amorphous SiO2/HfO2 stack with an oxide layer whose cations are 50% polonium and 50% ytterbium | ML-r2SCAN (remark: a learned potential made the glass; this method failed a lab check; the HfO2 is largely crystalline) | threshold shift -0.69 V
amorphous SiO2/HfO2 stack with an oxide layer whose cations are 50% gallium and 50% germanium | ML-r2SCAN (remark: a learned potential made the glass; this method failed a lab check; the HfO2 is largely crystalline) | threshold shift 0.07 V
amorphous SiO2/HfO2 stack with an oxide layer whose cations are 50% holmium and 50% vanadium | ML-r2SCAN (remark: a learned potential made the glass; this method failed a lab check; the HfO2 is largely crystalline) | threshold shift -0.20 V
amorphous SiO2/HfO2 stack with an oxide layer whose cations are 50% dysprosium and 50% gadolinium | ML-r2SCAN (remark: a learned potential made the glass; this method failed a lab check; the HfO2 is largely crystalline) | threshold shift -0.42 V
amorphous SiO2/HfO2 stack with an oxide layer whose cations are 75% molybdenum and 25% lead | ML-r2SCAN (remark: a learned potential made the glass; this method failed a lab check; the HfO2 is largely crystalline) | threshold shift -0.47 V
amorphous SiO2/HfO2 stack with an oxide layer whose cations are 75% aluminum and 25% lead | ML-r2SCAN (remark: a learned potential made the glass; this method failed a lab check; the HfO2 is largely crystalline) | threshold shift -0.21 V
amorphous SiO2/HfO2 stack with an oxide layer whose cations are 75% sodium and 25% dysprosium | ML-r2SCAN (remark: a learned potential made the glass; this method failed a lab check; the HfO2 is largely crystalline) | threshold shift -1.35 V
amorphous SiO2/HfO2 stack with an oxide layer whose cations are 50% germanium and 50% protactinium | ML-r2SCAN (remark: a learned potential made the glass; this method failed a lab check; the HfO2 is largely crystalline) | threshold shift -0.18 V
SiO2/HfO2 (amorphous, oxide dipole layer with Ce/Dy = 50/50, Ce + Dy dose: 3.6×10¹⁴ atoms/cm²) | ML-r2SCAN (remark: a learned potential made the glass; this method failed a lab check; the HfO2 is largely crystalline) | threshold shift -0.44 V
amorphous SiO2/HfO2 with an oxide layer of 75% Dy and 25% Mo | ML-r2SCAN (remark: a learned potential made the glass; this method failed a lab check; the HfO2 is largely crystalline) | threshold shift -0.29 V
amorphous SiO2/HfO2 stack with an oxide layer whose cations are 50% titanium and 50% uranium | ML-r2SCAN (remark: a learned potential made the glass; this method failed a lab check; the HfO2 is largely crystalline) | threshold shift -0.21 V
amorphous SiO2/HfO2 stack with an oxide layer whose cations are 50% lutetium and 50% phosphorus | ML-r2SCAN (remark: a learned potential made the glass; this method failed a lab check; the HfO2 is largely crystalline) | threshold shift -0.27 V
amorphous SiO2/HfO2 stack with an oxide layer whose cations are 75% rubidium and 25% magnesium | ML-r2SCAN (remark: a learned potential made the glass; this method failed a lab check; the HfO2 is largely crystalline) | threshold shift -1.79 V
SiO2/HfO2 (amorphous, oxide dipole layer with Po/Y = 50/50, Po + Y dose: 3.6×10¹⁴ atoms/cm²) | ML-r2SCAN (remark: a learned potential made the glass; this method failed a lab check; the HfO2 is largely crystalline) | threshold shift -0.74 V
amorphous SiO2/HfO2 stack with an oxide layer whose cations are 50% silver and 50% zirconium | ML-r2SCAN (remark: a learned potential made the glass; this method failed a lab check; the HfO2 is largely crystalline) | threshold shift -0.68 V
amorphous SiO2/HfO2 stack with an oxide layer whose cations are 75% aluminum and 25% gadolinium | ML-r2SCAN (remark: a learned potential made the glass; this method failed a lab check; the HfO2 is largely crystalline) | threshold shift -0.05 V
amorphous SiO2/HfO2 with an oxide layer of 50% Ca and 50% La | ML-r2SCAN (remark: a learned potential made the glass; this method failed a lab check; the HfO2 is largely crystalline) | threshold shift -0.79 V
SiO2/HfO2 (amorphous, oxide dipole layer with Ce/Y = 50/50, Ce + Y dose: 3.6×10¹⁴ atoms/cm²) | ML-r2SCAN (remark: a learned potential made the glass; this method failed a lab check; the HfO2 is largely crystalline) | threshold shift -0.45 V
amorphous SiO2/HfO2 stack with an oxide layer whose cations are 75% aluminum and 25% radium | ML-r2SCAN (remark: a learned potential made the glass; this method failed a lab check; the HfO2 is largely crystalline) | threshold shift -0.33 V
amorphous SiO2/HfO2 with an oxide layer of 75% Nb and 25% Ga | ML-r2SCAN (remark: a learned potential made the glass; this method failed a lab check; the HfO2 is largely crystalline) | threshold shift -0.09 V
amorphous SiO2–HfO2 dielectric stack whose tantalum oxide interlayer contains 3.6×10¹⁴ cations per square centimetre | ML-r2SCAN (remark: a learned potential made the glass; this method failed a lab check; the HfO2 is largely crystalline) | threshold shift -0.22 V
amorphous SiO2–HfO2 dielectric stack whose strontium oxide interlayer contains 3.6×10¹⁴ cations per square centimetre | ML-r2SCAN (remark: a learned potential made the glass; this method failed a lab check; the HfO2 is largely crystalline) | threshold shift -1.15 V
amorphous SiO2/HfO2 stack with an oxide layer whose cations are 75% aluminum and 25% scandium | ML-r2SCAN (remark: a learned potential made the glass; this method failed a lab check; the HfO2 is largely crystalline) | threshold shift 0.07 V
amorphous SiO2/HfO2 stack with an oxide layer whose cations are 50% gallium and 50% samarium | ML-r2SCAN (remark: a learned potential made the glass; this method failed a lab check; the HfO2 is largely crystalline) | threshold shift -0.25 V
amorphous SiO2/HfO2 with an oxide layer of 75% V and 25% In | ML-r2SCAN (remark: a learned potential made the glass; this method failed a lab check; the HfO2 is largely crystalline) | threshold shift -0.18 V
amorphous SiO2/HfO2 stack with an oxide layer whose cations are 50% terbium and 50% iron | ML-r2SCAN (remark: a learned potential made the glass; this method failed a lab check; the HfO2 is largely crystalline) | threshold shift -0.33 V
amorphous SiO2/HfO2 stack with an oxide layer whose cations are 75% tin and 25% vanadium | ML-r2SCAN (remark: a learned potential made the glass; this method failed a lab check; the HfO2 is largely crystalline) | threshold shift -0.08 V
amorphous SiO2/HfO2 stack with an oxide layer whose cations are 75% indium and 25% lithium | ML-r2SCAN (remark: a learned potential made the glass; this method failed a lab check; the HfO2 is largely crystalline) | threshold shift -0.42 V
amorphous SiO2/HfO2 stack with an oxide layer whose cations are 75% vanadium and 25% lutetium | ML-r2SCAN (remark: a learned potential made the glass; this method failed a lab check; the HfO2 is largely crystalline) | threshold shift -0.15 V
amorphous SiO2/HfO2 stack with an oxide layer whose cations are 75% tantalum and 25% barium | ML-r2SCAN (remark: a learned potential made the glass; this method failed a lab check; the HfO2 is largely crystalline) | threshold shift -0.55 V
amorphous SiO2/HfO2 stack with an oxide layer whose cations are 75% beryllium and 25% uranium | ML-r2SCAN (remark: a learned potential made the glass; this method failed a lab check; the HfO2 is largely crystalline) | threshold shift 0.04 V
amorphous SiO2/HfO2 stack with an oxide layer whose cations are 50% lanthanum and 50% molybdenum | ML-r2SCAN (remark: a learned potential made the glass; this method failed a lab check; the HfO2 is largely crystalline) | threshold shift -0.44 V